ML-r2SCAN+rVV10 gives a V_Na^{0} center in CsNaAgCl3 (space group P2_1/m, monoclinic) (in the sodium-rich limit) an energy of formation of 4.10 eV.

ML-r2SCAN+rVV10 predicts that a V_In^{0} center in In3Si23 (space group Pm-3n, cubic) (in the indium-rich limit) has an energy of formation of 0.49 eV.

ML-r2SCAN+rVV10 predicts that a V_Sb^{0} center in silver antimony selenide (AgSbSe2) (space group C2/c, monoclinic) (in the antimony-rich limit) has an energy of formation of 1.76 eV.

ML-r2SCAN predicts that a neutral Y vacancy in YRhSn2 (space group Cmcm) (Y-rich) has an energy of formation of 2.77 eV.

ML-r2SCAN gives a V_O^{0} center in HfGe3O8 (space group Immm, orthorhombic) (in the oxygen-rich limit) an energy of formation of 4.90 eV.

ML-r2SCAN predicts that a v_N^{0} center in Sc3V4AgN2 (space group P2_1, monoclinic) (in the nitrogen-rich limit) has an energy of formation of 4.51 eV.

ML-r2SCAN gives a V_K^{0} center in KFe3Ga2 (space group P6/mmm, hexagonal) (in the potassium-rich limit) an energy of formation of 1.04 eV.

ML-r2SCAN predicts that a neutral S vacancy in Ag2BiAlS4 (space group Pmn21) (S-rich) has an energy of formation of 1.89 eV.

ML-r2SCAN+rVV10 gives a V_Sb^{0} center in ScSb3S6 (space group P2_1/m, monoclinic) (in the antimony-rich limit) an energy of formation of 1.71 eV.

ML-r2SCAN predicts that a V_Ga^{0} center in luzonite-type InGa3As4 (in the gallium-rich limit) has an energy of formation of 3.56 eV.

ML-r2SCAN gives a V_Ir^{0} center in Ru2IrO6 (space group P2_1/c, monoclinic) (in the iridium-rich limit) an energy of formation of 3.24 eV.

ML-r2SCAN predicts that a V_Zn^{0} center in Zn2GaTe4 (space group I-42m, tetragonal) (in the zinc-rich limit) has an energy of formation of 2.04 eV.

ML-r2SCAN+rVV10 predicts that a neutral Pb vacancy in Dy2Al2Te12Pb7 (space group P3m1) (Pb-rich) has an energy of formation of 1.25 eV.

ML-r2SCAN gives a neutral Sc vacancy in Sc2CuRh2 (space group C2/m) (Sc-rich) an energy of formation of 3.33 eV.

ML-r2SCAN predicts that a V_Ag^{0} center in AgScTe2 (space group P2_12_12_1, orthorhombic) (in the silver-rich limit) has an energy of formation of 0.16 eV.

ML-r2SCAN gives a V_Zn^{0} center in AgZn6Ga (space group R-3, rhombohedral) (in the zinc-rich limit) an energy of formation of 0.04 eV.